A fitted model's guesses (not simulated directly)

| crystal | symmetry | system | theory | remark | result |
|---|---|---|---|---|---|
| crystalline V3Mo on amorphous Al2O3 | - | - | ML-r²SCAN | a learned potential made the glass; this method failed a lab check | metal gate effective work function 4.02 eV |
| Sn₂Ni₄Cu₂V₄O₁₉ | P1 | - | ML-r²SCAN+rVV10 | - | bulk modulus K 120 GPa |
| Cd impurity in Mo at T = 900 K | - | - | ML-r²SCAN | - | Gibbs free energy of grain boundary segregation -0.97 eV |
| Ag₁₀Te₄Se₁₃ | Cm | Te on the Ag site | ML-HSE06 | further charges may be stable | (0/−) thermodynamic transition level above the valence band edge 0.75 eV |